* Ba0.5Sr0.5TiO3/SrSnO3 on LaScO3(001): an ML model of a dielectric-dependent hybrid + spin-orbit coupling (remark: this method failed a lab check) conduction-band offset (SrSnO3 minus Ba0.5Sr0.5TiO3) 0.11 eV
* Ba3Ag4Al4 (space group I-43m), (100) surface: ML-r²SCAN surface energy 0.77 J/m²
* MnGeTe2 (space group P42/n, no. 86), interstitial Mn (Mn_i) diffusion, ion charge: 2, path: the easiest: ML-r²SCAN+rVV10 on a learned potential's paths migration barrier 0.70 eV
* Na5V4 (space group Pnma), (301) surface: ML-r²SCAN WF 2.72 eV
* P6H10F2N2O (space group P-1, no. 2): ML-HSE predicted bandgap energy 4.41 eV
* FeGeS2 (space group C2/c, no. 15): ML-r²SCAN effective mass of electrons 1.85 m0
* Lu(0001)/CaZnF4(112) interface: ML-r²SCAN+rVV10 with HSE06 band edges (remark: this method failed a lab check) φBn 0.88 eV
* Mg2Ni12P7 (space group P-6): ML-r²SCAN shear elastic modulus 57 GPa
* interface between TiAl(101) and LiF(110) (rock salt structure): ML-r²SCAN+rVV10 (remark: this method failed a lab check) interface separation energy 0.68 J/m²
* Ca2In18Ag3Ir (space group P2, no. 3): ML-r²SCAN ΔHf -0.18 eV per atom
* CoSn2(101)/SnF3(110) interface: ML-r²SCAN+rVV10 with HSE06 band edges (remark: this method failed a lab check) φBn 1.22 eV
* ordered Ga1.75Al0.25SbPt (space group P-42m, no. 111), (110) surface plane: ML-r²SCAN+rVV10 surface energy 1.02 J/m²
* interface of AlP with In0.125Ga0.875As0.25P0.75, (001) orientation, at the in-plane lattice constant of InP: ML-HSE06 + spin-orbit coupling (remark: this method failed a lab check) conduction-band offset (In0.125Ga0.875As0.25P0.75 minus AlP) 0.22 eV
* GaPd5Ge4 (space group Fmmm, no. 69): ML-r²SCAN shear elastic modulus 34.3 GPa
* amorphous Si57Ti43 oxynitride with 11% N: an ML model of a learned potential specific mass 2.95 g cm⁻³
* Th5S4 (space group I4/m, no. 87), (110) surface plane: ML-RPBE energy of adsorption of OH (GGA-RPBE) -1.72 eV
* amorphous Si17.3Y10.5Sc5.8Ti2.5O64: an ML model of a learned potential specific mass 3.47 g cm⁻³
* AgYS2 (space group P212121, no. 19): ML-r²SCANh electronic contribution to the dielectric constant 6.29
* ScFe2B2C (space group I4/mmm, no. 139), (110) surface plane: an ML model of the study of adsorption in HSE06+D4 (starting from r²SCAN's structures) ΔE_C* (HSE06+D4) 1.81 eV
* SrMnWO6 (space group F-43m, no. 216): ML-HSE predicted bandgap energy 2.51 eV
* amorphous Al43Nb36Ti21 oxide: ML-r²SCAN+rVV10 (remark: a learned potential made the glass) gravimetric density 3.98 g cm⁻³
* ML Bi2Se3/Pb(100) interface: ML-r²SCAN+rVV10 with HSE06 band edges (remark: this method failed a lab check) φBn -0.82 eV
* La2CoMnO6 (space group R-3), Co and Mn on each other's sites, charge: 0: ML-r²SCAN+U ΔE for site exchange of a nearby atom pair 1.10 eV
* Lu2Be2GaCuSe7 (space group P-1, no. 2): ML-r²SCAN predicted bandgap energy 1.49 eV
* La2CoSb3 (space group P63/mmc, no. 194), (11-22) surface plane: ML-r²SCAN WF 3.73 eV
* PrPt2(100)/cubic CdSe(110) interface: ML-r²SCAN+rVV10 with HSE06 band edges (remark: this method failed a lab check; 4f levels left out) φBn -0.13 eV
* TaN on AlSb(110): ML-r²SCAN interfacial energy γ -0.62 J/m²
* edenharterite TlPbAs3S6, (100) surface plane: ML-r²SCAN+rVV10 ionization potential (IP) 5.64 eV
* GeSe (space group Pnma, no. 62), Se–Ge antisite pair, charge: 0: ML-r²SCAN+rVV10 ΔE for site exchange of a nearby atom pair 2.98 eV
* RuP3 (space group P-1), (010) surface: ML-r²SCAN ionization potential (IP) 5.27 eV
* Nb5Si3(110)/BaNiO3(10-10) interface: ML-r²SCAN+rVV10 with HSE06 band edges (remark: this method failed a lab check) φBn 0.44 eV
* interface of Hg0.4375Cd0.5625S0.0625Se0.9375 with Zn0.9375Mg0.0625Te, (001) orientation, at the in-plane lattice constant of GaSb: ML-HSE06 + spin-orbit coupling (remark: this method failed a lab check) conduction-band offset (Zn0.9375Mg0.0625Te minus Hg0.4375Cd0.5625S0.0625Se0.9375) 1.72 eV